Within ML-r2SCAN, the tetragonal Ni$_{3}$Bi$_{2}$Te(114) surface (I4/mmm) is found to have a work function φ of 4.29 eV.
Within ML-r2SCAN, SiO$_{2}$/HfO$_{2}$ (amorphous, oxide dipole layer with Zr/Ac = 75/25) (remark: a learned potential made the glass; this method failed a lab check; the HfO2 is largely crystalline) is found to have a V$_{t}$ shift of -0.268 V.
amorphous S$_{5}$Si$_{7}$Se$_{88}$ was studied in an ML model of a learned potential, where its density (d) equals 3.77 g/cm3.
Within ML-r2SCAN, arsenic in ruthenium at 400 K is found to have a GB segregation free energy of -0.98 eV.
Within ML-r2SCAN, the cubic Y$_{2}$W$_{3}$Ga(310) surface (P4$_{3}$32) is found to have a specific surface energy of 1.92 J m⁻².
Within ML-r2SCAN, monoclinic AgZrO(AsO$_{4}$) (C2/c) (at 300 K) is found to have a monoisotopic lattice thermal conductivity of 1.51 W/mK.
Ca2NdTeHf6 (Fm-3m) was studied in ML-r2SCAN, where its formation enthalpy equals -0.09 eV atom⁻¹.
the Al(100)/1L PtS$_{2}$ junction was studied in ML-r²SCAN+rVV10, where its unrelaxed work of adhesion equals 0.82 J m⁻².